Values estimated by a neural network (not calculations):

Formula & Space group & Case & Functional & Remark & Result \\
\hline
trigonal Sr2CaIr2Rh & P3m1, #156 & - & ML-r2SCAN+rVV10 & - & plasma frequency ω_p 3.5 eV \\
orthorhombic La3NiO & Pnma, #62 & - & ML-r2SCAN & - & modulus of rigidity 25 GPa \\
BiOF & Pnma & - & ML-r2SCAN+rVV10 & without LO-TO splitting & highest phonon wavenumber at q = 0 (without LO–TO splitting) 534 cm-1 \\
amorphous Zn27Ag17Se56 & - & - & ML-r2SCAN+rVV10 & a learned potential made the glass & mass density 5.7 g/cm^3 \\
β-Al0.75Lu0.25GaO3/β-Ga2O3, (010) orientation, at the in-plane lattice constant of β-Ga2O3 & - & - & an ML model of a dielectric-dependent hybrid + spin-orbit coupling & this method failed a lab check & VBO (β-Al0.75Lu0.25GaO3 − β-Ga2O3) 0.1 eV \\
amorphous Si0.61Sr0.39O0.293N0.878 & - & - & ML-r2SCAN & a learned potential made the glass & static k value 11 \\
Na4Li4BiSbP & P-4m2 & - & ML-r2SCAN+rVV10 & - & predicted energy gap 0.0 eV \\
amorphous Si0.54Al0.46O0.904N0.578 & - & - & an ML model of a learned potential & - & mass density 2.8 g/cm^3 \\
monoclinic Mn2Ge2BiF11 & C2, #5 & at 300 K & ML-r2SCAN+U & - & lattice thermal conductivity without isotope scattering 0.7 W m⁻¹ K⁻¹ \\
tetragonal HfCoNiSi2 & I-4m2, #119 & - & ML-r2SCAN & - & plasma frequency ω_p 4.5 eV \\
amorphous 79.8TiO2-12.4Al2O3-7.9ZrO2 (mol%) & - & - & ML-r2SCAN with HSE06's shift & a learned potential made the glass; this method failed a lab check & predicted optical band gap E_g from the Tauc plot 4.1 eV \\
TaHS2 & P63/mmc & Pm on H's site & ML-r2SCAN+rVV10 with HSE06 band edges & further charges may be stable; 4f levels left out & (0/+) donor level above the valence band 1.6 eV \\